Machine-learning estimates, not calculations

Q: What does estimated HSE06 give for a cadmium-on-zirconium substitution neighboring a selenium-on-oxygen substitution in ordered Hf₀.₅Zr₀.₅O₂ (Pc) (atomically ordered alloy)?
A: The binding energy (positive if they attract) (Fermi level at the host's own trapped hole's level) is 2.35 eV.

Q: What does ML-predicted HSE06 give for a tin-on-zirconium substitution neighboring a native zirconium interstitial in baddeleyite (zirconium(IV) oxide)?
A: The binding energy (positive if they attract) (between neutral defects) is 2.27 eV.

Q: What does surrogate HSE06 give for an aluminum-on-germanium substitution neighboring a carbon-on-oxygen substitution in alpha-quartz germanium(IV) oxide?
A: The binding energy (positive if they attract) (Fermi level at mid-gap) is 1.1 eV.

Q: What does estimated HSE06 give for an aluminum-on-silicon substitution neighboring an iron interstitial in 4H-carborundum?
A: The binding energy (positive if they attract) (Fermi level at mid-gap) is 0.78 eV.

Q: What does ML-predicted HSE06 give for a calcium-on-magnesium substitution neighboring a nitrogen-on-oxygen substitution in rock-salt magnesium monoxide?
A: The binding energy (positive if they attract) (Ca_Mg(0) + N_O(+1) → Ca_Mg–N_O(+1)) is 0.11 eV.

Task: estimate the ML-predicted HSE06 result for a carbon-on-sulfur substitution neighboring an indium-on-molybdenum substitution in 2H-moly disulfide (P6₃/mmc).
Answer: binding energy (positive if they attract) (C_S(0) + In_Mo(-1) → C_S–In_Mo(-1)) 0.46 eV

Q: What does surrogate HSE06 give for a chlorine-on-nitrogen substitution neighboring a hafnium-on-aluminum substitution in wurtzite aluminium nitride?
A: The binding energy (positive if they attract) (Cl_N(0) + Hf_Al(0) → Cl_N–Hf_Al(0)) is 1.22 eV.

Task: estimate the surrogate HSE06 result for a germanium-on-aluminum substitution neighboring a manganese-on-aluminum substitution in alpha-aluminum(III) oxide (R3̄c).
Answer: binding energy (positive if they attract) (Fermi level at mid-gap) 0.66 eV